# Surrogate-model predictions for known or invented materials

formula	functional	remark	work of separation (WoS) [J/m2]
film of Tb(10-11) on GeSb2Te4(0001)	ML-r²SCAN+rVV10	this method failed a lab check	2.2
Pm-3m YPd3(111) on C2/c SnNb2O6(100)	ML-r²SCAN+rVV10	this method failed a lab check	1.3
film of Bi(01-12) on AlAs(110)	ML-r²SCAN+rVV10	this method failed a lab check	0.5
film of FeAs2(010) on tetragonal PbTiO3(100)	ML-r²SCAN+rVV10	this method failed a lab check	0.5